Machine-learning estimates, not calculations

[ML-estimated r2SCAN+rVV10] Cmcm CaTi2O4(001) on R-3m Bi(01-12): work of separation per unit area = 1.23 J m-2
[ML-estimated r2SCAN+rVV10] cubic HoTl(100)/bcc K(100) interface: work of separation per unit area = 1.01 J m-2
[ML-estimated r2SCAN+rVV10] monoclinic AlNbO4(20-1)/orthorhombic Mg2SiO4(100) interface: work of separation per unit area = 0.93 J m-2
[ML-estimated r2SCAN+rVV10] tetragonal SrAu2O4(112)/tetragonal InGaSb2(100) [zincblende (110)] interface: work of separation per unit area = 2.18 J m-2
[ML-estimated r2SCAN+rVV10] orthorhombic W2C(111)/tetragonal Ta4N5(001) interface: work of separation per unit area = 3.92 J m-2
[ML-estimated r2SCAN+rVV10] cubic NiAl(111)/monoclinic TiS3(001) interface (remark: this method failed a lab check: work of separation): work of separation per unit area = 1.72 J m-2
[ML-estimated r2SCAN+rVV10] bct Pa(110)/P-AuBr(001) interface (remark: this method failed a lab check: work of separation): work of separation per unit area = 2.84 J m-2
[ML-estimated r2SCAN+rVV10] body-centered tetragonal In(001)/tetragonal TaO2(101) interface: work of separation per unit area = 1.05 J m-2
[ML-estimated r2SCAN+rVV10] Pnma NiSi(001) on I4/mmm Ca4Bi2O(001) (remark: this method failed a lab check: work of separation): work of separation per unit area = 1.24 J m-2
[ML-estimated r2SCAN+rVV10] Rh(001) on LaB6(111) (calcium hexaboride structure) (remark: this method has passed no lab check, and failed one on pairs that react): interface separation energy = 3.45 J m-2
[ML-estimated r2SCAN+rVV10] P6/mmm TaB2(10-12) on P42/mnm RuO2(100): work of separation per unit area = 3.79 J m-2
[ML-estimated r2SCAN+rVV10] tetragonal CrO2(110)/rhombohedral Ti8C5(01-12) interface: work of separation per unit area = 5.84 J m-2